K3 P2 Rb3 (Fm3̄m, #225) / ML-r2SCAN+rVV10 (remark: without LO-TO splitting) / top zone-centre optical mode 178 cm⁻¹